Estimates for ideal, clean interfaces

Fd-3m YRh2(110) on Pm-3m TmIn3(110) / surrogate r2SCAN+rVV10 / work of separation: 3.08 J m⁻²
cubic TaC(100)/cubic Pd₁₃Te₃(100) / surrogate r2SCAN+rVV10 / work of separation: 2.89 J m⁻²
body-centered tetragonal In(101)/hexagonal Zr(101̄1) / surrogate r2SCAN+rVV10 / work of separation: 2.8 J m⁻²
MoSi2-type TaNi₂(110)/hexagonal Ru₇B₃(101̄0) / surrogate r2SCAN+rVV10 / work of separation: 5.41 J m⁻²
hexagonal MoC(112̄0)/fcc Ag(100) / surrogate r2SCAN+rVV10 / work of separation: 2.59 J m⁻²
Fm-3m Co2MnAl(100) on Pm-3m ScPd3(111) / surrogate r2SCAN+rVV10 / work of separation: 3.77 J m⁻²
orthorhombic VB(010)/orthorhombic Pd₃B(001) / surrogate r2SCAN+rVV10 / work of separation: 4.24 J m⁻²
cubic TiW(100) [bcc (100)]/hexagonal YCu₅(101̄0) / surrogate r2SCAN+rVV10 / work of separation: 3.4 J m⁻²
orthorhombic ZrGe₂(010)/tetragonal CoSn₂(110) / surrogate r2SCAN+rVV10 / work of separation: 2.12 J m⁻²
tetragonal ZrSiS(001)/tetragonal Fe₂B(001) / surrogate r2SCAN+rVV10 / work of separation: 2.26 J m⁻²
fcc Cu(111)/tetragonal TiSb₂(112) / surrogate r2SCAN+rVV10 / work of separation: 2.15 J m⁻²
monoclinic CuAl(001)/orthorhombic BaTiO₃(100) / surrogate r2SCAN+rVV10 (remark: this method failed a lab check: work of separation) / work of separation: 2.33 J m⁻²
hexagonal Co(101̄1)/rhombohedral Ni₃C(101̄4) / surrogate r2SCAN+rVV10 / work of separation: 4.14 J m⁻²
cubic BaO(100)/cubic InAs(100) / surrogate r2SCAN+rVV10 / work of separation: 0.71 J m⁻²
tetragonal BaNb₄O₆(100)/B2 HoMg(100) / surrogate r2SCAN+rVV10 / work of separation: 2.89 J m⁻²
orthorhombic Y₄C₅(010)/ε-GaSe(0001) / surrogate r2SCAN+rVV10 (remark: this method failed a lab check: work of separation) / work of separation: 0.84 J m⁻²